Surrogate-model predictions

1. HfH$_{2}$(101) [I4/mmm]/NaCl(100) [Fm$\bar{3}$m] stack: ML-estimated r²SCAN+rVV10 (remark: this method failed a lab check: work of separation) ideal work of separation (W$_{sep}$) 0.31 J m-2
2. NdSF(001) [P4/nmm]/ZnAs$_{2}$(100) [P2$_{1}$/c] stack: ML-estimated r²SCAN+rVV10 ideal work of separation (W$_{sep}$) 0.55 J m-2